# ML estimates for known or invented materials (not simulated directly)

Task: estimate the ML-r2SCAN+rVV10 with HSE06 band edges result for the Pt(001)/MgTiO3(10−14) (ilmenite structure) interface.
Answer: n-type SBH 1.87 eV

Q: What does ML-r2SCAN+rVV10 give for the (331) surface of CsScAs4CSe6 in F-43m?
A: The ionization potential (IP) is 4.84 eV.

Task: estimate the ML-HSE06 + SOC result for the ZnTe/InAlSb (In content 6.25%) interface, pseudomorphic on GaSb(110) (remark: this method failed a lab check).
Answer: conduction band offset Ec(In0.0625Al0.9375Sb) − Ec(ZnTe) -0.09 eV

Q: What does ML-DFT-r2SCAN give for Rh(BF4)F2 in P21/m?
A: The electron band mass is 6.2 m0.

Task: estimate the ML-r2SCAN, quasi-harmonic to first order result for Y6Ni6P17 in I-43m.
Answer: mean linear thermal expansion coefficient at 300 K from r2SCAN 8.7 ×10⁻⁶ K⁻¹

Task: estimate the ML-DFT-HSE06 result for Ba3Pd2O7 in I4/mmm.
Answer: estimated band gap 0.00 eV

Q: What does ML-r2SCAN+rVV10 give for the (021) In2Te2Se surface in Cc?
A: The specific surface energy is 0.47 J m-2.

Task: estimate the ML-r2SCAN+rVV10 result for melt-quenched amorphous Si0.706N0.294:H (32 at.% H, density 2.247 g/cm³) (remark: a learned potential made the glass).
Answer: E 98 GPa

Task: estimate the ML-DFT-r2SCAN result for the (10-11) CsNaNd2O4 surface in R-3m (from the bulk band edges) (remark: 4f levels left out).
Answer: ionization potential (IP) 3.62 eV

Task: estimate the ML-DFT-HSE06 result for ZnAu2CdS4 in I-4.
Answer: estimated band gap 0.00 eV

Task: estimate the ML-r2SCAN with HSE06's shift result for amorphous Fe56B32Ti12 oxide (remark: a learned potential made the glass; this method failed a lab check).
Answer: estimated optical band gap Eg from the Tauc plot 4.06 eV

Task: estimate the ML-r2SCAN with HSE06 band edges result for interstitial phosphorus in KZnP3O9 in R3 (remark: further charges may be stable).
Answer: donor level (+1/0) above Ev 4.25 eV

Task: estimate the ML-DFT-r2SCAN result for Ni3Ti in contact with amorphous Al2O3 (remark: a learned potential made the glass).
Answer: rigid work of separation 2.09 J m-2

Q: What does ML-r2SCAN and r2SCAN+rVV10 give for Y(OH)2Cl in P21/m?
A: The ε(0) is 9.1.

Task: estimate the ML-DFT-r2SCAN result for BaMnO2 in C2/c.
Answer: shear modulus of elasticity 30.8 GPa

Task: estimate the ML-r2SCAN+rVV10 result for C20H22N2O in P1.
Answer: mh* 10.4 m0

Q: What does ML-DFT-r2SCAN give for Gd2Fe3BIrPd2 in Amm2?
A: The ħω_p is 2.28 eV.

Task: estimate the ML-r2SCAN+rVV10 result for a Pmmn Cu3Sn(001)/P42/mnm IrO2(101) junction (remark: this method failed a lab check).
Answer: work of separation per unit area 1.87 J m-2

Task: estimate the ML-DFT-r2SCAN result for the RhGe/GaSb(110) contact.
Answer: energy per unit interface area 0.61 J m-2

Task: estimate the ML-DFT-r2SCAN result for the (01-12) Ga6Fe7 surface in R-3m.
Answer: electron work function 4.43 eV

Q: What does ML-HSE06 on a learned potential's paths give for Cd migration by the vacancy mechanism in K2Cd6Te7 in P42nm (charge: 3, path: the easiest)?
A: The activation energy for migration is 0.77 eV.

Task: estimate the ML-r2SCAN+rVV10 result for the Fe(110)/Re-ended ReB2(0001) (rhenium diboride structure) interface (remark: this method failed a lab check).
Answer: interface separation energy 5.27 J m-2

Q: What does ML-DFT-r2SCAN give for the Mn–Rh exchange defect in Mn3RhN in Pm-3m (charge: 0)?
A: The antisite pair formation energy (nearby sites) is 1.68 eV.

Q: What does ML-DFT-r2SCAN give for a-Co-W-Ta-Cu (11 at.% W, 11 at.% Ta and 3 at.% Cu, balance Co) (remark: a learned potential made the glass)?
A: The dens. is 11.80 g/cm^3.